K3NaW2O8 (C2/c), W_Na + Na_W antisite pair, charge: 0 | ML-r2SCAN | formation energy of a close antisite pair: 5.0 eV
Al2Sn7O6 (C2/m), Al_Sn + Sn_Al antisite pair, charge: 0 | ML-r2SCAN | formation energy of a close antisite pair: 3.1 eV
Cu2Au7 (I4/mmm), Cu_Au + Au_Cu antisite pair, charge: 0 | ML-r2SCAN | formation energy of a close antisite pair: 0.1 eV
Ni15CuAu4 (P4/mmm), Cu_Ni + Ni_Cu antisite pair, charge: 0 | ML-r2SCAN | formation energy of a close antisite pair: -0.2 eV
CuMg2GaS4 (I-42m), Cu_Mg + Mg_Cu antisite pair, charge: 0 | ML-r2SCAN | formation energy of a close antisite pair: 0.3 eV
NaSn (I41/acd), Sn and Na on each other's sites, charge: 0 | ML-r²SCAN+rVV10 | formation energy of a close antisite pair: 1.3 eV
Y3Ga3Cu2NiPd2Pt4 (Imm2), Ni_Y + Y_Ni antisite pair, charge: 0 | ML-r2SCAN | formation energy of a close antisite pair: 2.1 eV
Ca2Hf7O16 (R-3), Ca_Hf + Hf_Ca antisite pair, charge: 0 | ML-r2SCAN | formation energy of a close antisite pair: 1.6 eV